Estimated by a model fitted to DFT

ML-predicted HSE06 run on alpha-Al2O3 (R-3c), nickel-yttrium pair (Ni_i–Y_Al) finished: binding energy of the complex (> 0 is attractive) for neutral defects = 0.3 eV
ML-estimated HSE06 run on rhombohedral LaAlO3, hydrogen-chromium pair (H_i–Cr_i) finished: binding energy of the complex (> 0 is attractive) for Cr_i^•• + H_i^• → (Cr_i-H_i)^••• = 0.05 eV
surrogate HSE06 run on diamond-cubic Ge, tellurium-arsenic pair (Te_Ge–As_Ge) (remark: shallow levels aren't counted) finished: (3+/2+) level's depth below the conduction band minimum = 0.61 eV
estimated HSE06 run on cubic GaP, nitrogen-cadmium pair (N_i–Cd_Ga) finished: binding energy of the complex (> 0 is attractive) for neutral defects = 1.11 eV
surrogate HSE06 run on monoclinic ZrO2 (P21/c), Lu on Zr's site next to interstitial Cu finished: binding energy of the complex (> 0 is attractive) for Lu_Zr^× + Cu_i^•• → (Lu_Zr-Cu_i)^•• = 0.68 eV
ML-predicted HSE06 run on HfZrO4 (Pc), Al on Zr's site next to Si on Zr's site, an ordered alloy (remark: shallow levels aren't counted) finished: (−/3−) level's depth below the conduction band minimum = 0.35 eV
ML-estimated HSE06 run on c-In2O3, cobalt-calcium pair (Co_i–Ca_In) finished: binding energy of the complex (> 0 is attractive) for Ca_In′ + Co_i^••• → (Ca_In-Co_i)^•• = 1.72 eV
estimated HSE06 run on β-Si3N4 (P63/m), P on N's site next to Se on N's site finished: binding energy of the complex (> 0 is attractive) for Fermi energy at mid-gap = 0.07 eV
ML-HSE06 run on ferroelectric orthorhombic HfO2, beryllium-boron pair (Be_i–B_Hf) (remark: shallow levels aren't counted) finished: (+/−) level relative to the valence band maximum = 4.42 eV
ML-estimated HSE06 run on wurtzite BeO (P63mc), tantalum diffusing interstitially, 2+ charge state finished: migration barrier = 1.99 eV
ML-predicted HSE06 run on C (Fd-3m), interstitial Be next to interstitial N finished: binding energy of the complex (> 0 is attractive) for Be_i^× + N_i′ → (Be_i-N_i)′ = 2.4 eV
ML-predicted HSE06 run on zinc-blende GaAs, nickel-silicon pair (Ni_i–Si_As) (remark: shallow levels aren't counted) finished: (0/−) level relative to the valence band maximum = 0.57 eV